Predictions of a model fitted to DFT for materials that may not exist (not simulated directly).

ML-DFT-r2SCAN run on InAs (110) contacted by LaRu2 finished: specific interface energy γ_i = -1.33 J/m^2
ML-DFT-r2SCAN run on Ba2Ir3Al9 (Cmcm), Ba and Ir on each other's sites, charge: 0 finished: E_f (close antisite pair) = 4.94 eV
ML-r2SCAN+rVV10 with HSE06 band edges run on film of PbF2 (111) on Sb2S3 (100) finished: valence band offset of PbF2 with respect to Sb2S3 = -1.83 eV
ML-DFT-r2SCAN run on Pt5Ga3 on InP(001) finished: specific interface energy γ_i = 0.49 J/m^2
ML-r2SCAN+rVV10 run on 1L ZrSe3 on a VSe2 electrode finished: work per unit area to rigidly separate the interface = 0.30 J/m^2
ML-DFT-r2SCAN run on HgGe2O5 (C2/c, No. 15), (20-1) surface finished: surface energy γ = 0.75 J/m^2
an ML model of the study of adsorption in HSE06 (starting from r2SCAN's structures) run on VC (P4/mmm), (116) surface finished: adsorption energy E_ads of H at the HSE06 level = -0.20 eV
ML-DFT-r2SCAN run on radium zirconium oxide RaZrO3 (P4mm, No. 99) finished: high-frequency dielectric constant ε_∞ = 4.48
ML-r2SCAN+rVV10 run on film of Ni3Se2 (10-11) on YTaO4 (001), fit 3 (remark: this method failed a lab check) finished: ideal work of separation (W_sep) = 0.60 J/m^2
ML-DFT-HSE06 run on a-S49Sb6Se38Si7 (remark: a learned potential made the glass) finished: predicted band gap excluding tail states = 2.43 eV
an ML model of a dielectric-dependent hybrid with spin–orbit coupling run on KSbO3/SrHf0.25Sn0.75O3 on SrTiO3(001) (remark: this method failed a lab check) finished: conduction band offset of SrHf0.25Sn0.75O3 with respect to KSbO3 = 3.95 eV
ML-r2SCAN+rVV10 run on amorphous Ta71Ti15Nb8La6 oxide (remark: a learned potential made the glass) finished: ΔE_form = -3.10 eV per atom
ML-r2SCAN+rVV10 with HSE06 band edges run on mercury indium protactinium iodide Hg2In2PaI6 (C2/m, No. 12), antisite Pa on the In sublattice (remark: further charges may be stable) finished: charge-state transition level (+/0) referenced to the VBM = 1.24 eV
ML-DFT-r2SCAN run on titanium thorium nitride TiTh5N4 (P-3m1, No. 164) finished: ΔH_f = -1.31 eV per atom
ML-r2SCAN, quasi-harmonic to first order run on Hf-Ti-Pd-Pt compound HfTi6Pd3Pt2 (C2/m, No. 12) finished: mean linear thermal expansion coefficient at 300 K from r2SCAN = 9.5 ppm/°C
ML-r2SCAN+rVV10 run on a-Sn0.61Ga0.18In0.12Ca0.09O1.76 (remark: a learned potential made the glass) finished: ΔE_form = -1.89 eV per atom
ML-r2SCANh run on sodium yttrium pyrophosphate (P2_1, No. 4) finished: predicted energy gap = 6.88 eV
ML-r2SCAN+rVV10 with HSE06 band edges run on I4/m Ti5Se4(100) on Pnma YCrO3(100) (remark: this method failed a lab check) finished: Schottky barrier Φ_n = 1.49 eV
ML-DFT-r2SCAN run on Zr-W-Hf compound Zr2WHf3 (R-3m, No. 166) finished: modulus of rigidity = 50 GPa
ML-DFT-r2SCAN run on GePO3As (P1, No. 1), (1-11) surface finished: surface energy γ = 0.57 J/m^2
ML-r2SCAN+rVV10 run on film of Ge (110) on MgCl2 (0001) (remark: this method failed a lab check) finished: ideal work of separation (W_sep) = 0.18 J/m^2
ML-r2SCAN+rVV10 with HSE06 band edges run on film of CaAl4O7 (100) on GaSe (0001) (P6_3/mmc) finished: valence band offset of CaAl4O7 with respect to GaSe = -1.60 eV
ML-HSE06 with spin–orbit coupling run on In0.1875Ga0.8125As0.375Sb0.625/In0.8125Ga0.1875As0.3125P0.6875 heterojunction on a (001) GaAs0.5625P0.4375 substrate (remark: this method failed a lab check) finished: valence band offset of In0.1875Ga0.8125As0.375Sb0.625 with respect to In0.8125Ga0.1875As0.3125P0.6875 = 1.02 eV
ML-DFT-r2SCAN run on MgPt2Sn (P63/mmc), (10-12) surface finished: surface energy γ = 1.18 J/m^2